A fitted model's guesses for known or invented materials:

| formula | space group | method | electron effective mass [mₑ] |
|---|---|---|---|
| rhombohedral Ba₇Sn(GaO₃)₆ | R-3 | ML-r2SCAN meta-GGA | 0.4 |
| orthorhombic RbGdMgTe₃ | Cmcm | ML-r2SCAN+rVV10 | 4 |
| monoclinic C₁₅H₁₄O₃ | Pc | ML-r2SCAN+rVV10 | 7 |
| SnTaO2N | P-1 | ML-r2SCAN meta-GGA | 1.0 |
| tetragonal Rb₂CaYbSb₂ | P-4m2 | ML-r2SCAN+rVV10 | 0.6 |
| monoclinic ordered Mg₀.₅Cd₀.₅Te₀.₇₅Se₀.₂₅ | Cm | ML-r2SCAN+rVV10 | 0.17 |
| MgB12H12 | Cc | ML-r2SCAN+rVV10 | 2.0 |
| triclinic C₇H₉NO₆Se | P-1 | ML-r2SCAN+rVV10 | 4 |
| tetragonal Ag₂MgSiS₄ | I-42m | ML-r2SCAN meta-GGA | 0.26 |
| hexagonal SrGa₂O₄ (strontium gallate) | P6₃ | ML-r2SCAN meta-GGA | 0.4 |
| trigonal Na₁₂Mg₃HgTe₆Se₃ | P3m1 | ML-r2SCAN+rVV10 | 0.4 |
| Fr3Hg2Cl2F5 | I4/mmm | ML-r2SCAN meta-GGA | 0.5 |
| trigonal K₃Al(PO₄)₂ | P-3m1 | ML-r2SCAN+U | 0.5 |
| triclinic RbLi₂YBr₆ | P1 | ML-r2SCAN+rVV10 | 6 |
| monoclinic KAu₃S₂ | C2/m | ML-r2SCAN meta-GGA | 0.4 |
| monoclinic Bi₂Ni₂S₅ | C2/m | ML-r2SCAN meta-GGA | 1.0 |